Task: estimate the ML-r2SCAN+rVV10 result for two-layer CuSe (remark: this method failed a lab check).
Answer: work of adhesion 0.37 J/m^2

Task: estimate the ML-r²SCAN result for the (001) surface of As1 Cd1 O4 Rb1 in P21/m (from the bulk band edges).
Answer: ionization potential (IP) 4.9 eV

Task: estimate the ML-r2SCAN+rVV10 result for phosphorus pentasulfide in Cc.
Answer: valence-band hole effective mass 3.0 mₑ

Task: estimate the ML-r2SCAN+rVV10 with HSE06 band edges result for a Zr_{Sc} center in La1 Sc1 Se3 in I41/a (remark: further charges may be stable).
Answer: (+1/0) defect level above the top of the valence band 1.5 eV

Q: What does ML-r2SCAN+rVV10 give for P4/nmm LaOF(100) on Fd-3m ZnGa2O4(110) (remark: this method failed a lab check)?
A: The interfacial work of separation is 1.4 J/m^2.

Task: estimate the ML-r²SCAN result for zinc hexafluoroantimonate in Cmc21.
Answer: isotopically pure average lattice thermal conductivity at 300 K (r2SCAN, BTE) 1.1 W/mK

Q: What does ML-HSE06 give for S3 Sc9 Te1 Zr1 in P1?
A: The predicted band gap is 0.0 eV.

Q: What does ML-r²SCAN give for Mn1 Ni1 Ta14 in P42/m?
A: The predicted band gap is 0.0 eV.

Q: What does ML-r²SCAN give for a-SiO2/(Ac,Ce)Ox/a-HfO2 (Ac:Ce = 50:50 in the interlayer) (remark: a learned potential made the glass; this method failed a lab check; the HfO2 is largely crystalline)?
A: The gate threshold voltage shift is -0.54 V.

Task: estimate the ML-r²SCAN result for Au2 N2 Nb1 Rh2 in I4/mmm.
Answer: G-modulus 70 GPa

Task: estimate the ML-G0W0 with spin-orbit coupling result for Ba3V4(PO4)6 in P21.
Answer: predicted band gap 3.1 eV

Q: What does ML-r²SCAN give for Ni3Mo on amorphous Al2O3 with 7 O/nm² between them (remark: a learned potential made the glass; this method failed a lab check)?
A: The effective work function is 5.6 eV.